Estimated by a model fitted to DFT

Formula, Functional, Remark, Ideal work of separation [J/m2]
Pm-3m ScF3(100) on R-3m CuAlO2(01-12), ML-r2SCAN+rVV10, -, 1.1
TiAl3-type NbGa3(112) deposited on monoclinic InTaO4(110), ML-r2SCAN+rVV10, this method failed a lab check: work of separation, 1.3